Approximate values from a learned model for real and hypothetical materials (not simulated directly)

With ML-r²SCAN with HSE06 band edges, we obtain for W on La's site in BaLa2O4 (Fd-3m) (in the growth that favours it most) (remark: further charges may be stable) a defect formation energy E^f for a mid-gap Fermi level of 0.81 eV.